formula	space group	method	shear modulus [GPa]
I5Rb3Tl2	C2/m	ML-r2SCAN+rVV10	6
Ca4CuO3	P4mm	ML-LDA	53
GeHMg7O32V15	P1	ML-r2SCAN+U	65
MgYSb	P4/nmm	ML-r2SCAN	33